Estimated by a model fitted to DFT

With ML-HSE, we obtain for a defect pair of a Be substitutional on Ga and interstitial vanadium in ZB gallium arsenide (remark: shallow levels aren't counted) a (+/0) level relative to the valence band maximum of 0.76 eV.
With ML-predicted HSE, we obtain for the Ca_Hf-W_Hf associate in hafnia (Pca2₁) a pair binding energy for (Ca_Hf–W_Hf)³⁻ formed from Ca_Hf²⁻ + W_Hf⁻ (energy cost of separating the pair) of -0.17 eV.
Calculations on Mg migration by the vacancy mechanism in SiC (F-43m) (3C, on C's site, paired with a vacancy of C, charge -2) with ML-estimated HSE yield a migration barrier of 4.55 eV.
With ML-estimated HSE, we obtain for the S_Si-Beᵢ associate in zinc blende Si₀.₅Ge₀.₅ (ordered alloy) (remark: shallow levels aren't counted) a (+/0) level relative to the valence band maximum of 0.59 eV.